Approximate values from a learned model for possibly hypothetical materials (not first-principles results).

Calculations on Na3Ce3Al2Si3Te3S12 (P21/c) with ML-r²SCAN+rVV10 yield an energy of the next same-spin conduction band above the lowest conduction band of 0.00 eV.
Calculations on YTlCo (P4/nmm) with ML-r²SCAN yield a λ_dip (reflectance) of 516 nm.
Calculations on V6Ni16Si7 (Fm-3m) with ML-r²SCAN yield an optical reflectivity R at 450 nm of 54.4 %.
With ML-r²SCAN+rVV10, we obtain for a SrTl(110)/CoGe2(201) stack a junction contact potential of -1.62 eV.
With ML-r²SCAN, we obtain for Sr3LaMn2O9 (C2/c) a spin polarisation at the Fermi level of -9 %.
With ML-r²SCAN+rVV10, we obtain for Ac6US12 (R-3) a mean atomic volume of 29.6 Å³/atom.
With ML-r²SCAN, we obtain for Ni11LiSn2Te2Se2 (P4mm) an atomisation energy per atom of 4.06 eV/atom.
With ML-r²SCAN, we obtain for Sr2AuZn2As3 (P63/mmc) a Debye-averaged speed of sound of 2.60 km/s.
Calculations on CaAl2Si2 (P-3m1) with ML-r²SCAN yield an optical reflectivity R at 633 nm of 43.7 %.
Calculations on In2AlAsS3 (Cm) with ML-r²SCAN+rVV10 yield a DOS effective mass m_d* of the conduction band of 0.212 m_e.
With ML-r²SCAN+rVV10 with HSE06 band edges, we obtain for antimony incorporated on the germanium sublattice (SbGe) in Li2GeSe3 (P21/m) (in the growth limit that most favours this defect) (remark: further charges may be stable) a formation energy at the VBM for charge state -1 of 2.24 eV.
Calculations on Cs3Cd2NpS6 (C2/m) with ML-r²SCAN+rVV10 shifted to the HSE06 gap yield a theoretical maximum power conversion efficiency of a 0.5 μm thick solar cell from direct absorption of 18.3 %.